Rough figures, taken from calculations and perturbed at random

| crystal | space group | case | method | remark | result |
|---|---|---|---|---|---|
| Y3Al5O12 | Ia-3d | Pd migration by the interstitial mechanism, garnet, charge +2 | approximate r2SCAN meta-GGA | - | migration barrier (in all three dimensions) 0.74 eV |
| baddeleyite (zirconium oxide) | - | Si–Si complex (Si(Zr)–Si(Zr)) | approximate HSE06 hybrid DFT | some electrons of Si_Zr–Si_Zr(-2) may be the host's own | binding energy (positive if they attract) (Si_Zr(-1) + Si_Zr(-1) → Si_Zr–Si_Zr(-2)) 1.21 eV |
| α-aluminium oxide | - | Cl–Y complex (Cl(O)–Y(Al)) | approximate HSE06 hybrid DFT | the host may rearrange around Cl_O–Y_Al(-1) | transition level below conduction band (+1/-1) 0.24 eV |
| 2H-aluminum nitride | - | Hf–Hf complex (Hf(Al)–Hf(Al)) | approximate HSE06 hybrid DFT | - | binding energy (positive if they attract) (Hf_Al(-1) + Hf_Al(-1) → Hf_Al–Hf_Al(-2)) 1.7 eV |
| wurtzite gallium(III) nitride | - | O–P complex (O(N)–P(N)) | approximate HSE06 hybrid DFT | - | binding energy (positive if they attract) (between neutral defects) -0.28 eV |
| quartz (silicon dioxide) | P3221, trigonal | Sn–Li complex (Sn(Si)–Li(i)) | approximate HSE06 hybrid DFT | - | binding energy (positive if they attract) (between neutral defects) 2.58 eV |
| 4H-silicon carbide | P63mc, hexagonal | Mg–O complex (Mg(Si)–O(i)) | approximate HSE06 hybrid DFT | - | binding energy (positive if they attract) (between neutral defects) 2.25 eV |
| anatase TiO2 | I41/amd | vacancy of Ti next to interstitial H | approximate HSE06 hybrid DFT | the host may rearrange around v_Ti–H_i(0); the host may rearrange around v_Ti(0) | binding energy (positive if they attract) (between neutral defects) 2.3 eV |
| ordered Hf0.5Zr0.5O2 | Pc, monoclinic | Mg–Ti complex (Mg(Hf)–Ti(Hf)), chemically ordered alloy | approximate HSE06 hybrid DFT | - | binding energy (positive if they attract) (Mg_Hf(-2) + Ti_Hf(-1) → Mg_Hf–Ti_Hf(-3)) 0 eV |
| monoclinic hafnium dioxide | - | Nb–Y complex (Nb(Hf)–Y(Hf)) | approximate HSE06 hybrid DFT | - | transition level above valence band (-1/-2) 4.6 eV |
| beta-silicon nitride | P63/m, hexagonal | P–O complex (P(Si)–O(i)) | approximate HSE06 hybrid DFT | - | transition level above valence band (0/-1) 1.49 eV |
| sphalerite-type cadmium telluride | - | I–vacancy complex (I(Te)–V(Cd)) | approximate HSE06 hybrid DFT | - | binding energy (positive if they attract) (Fermi level at the conduction band's bottom) 0.85 eV |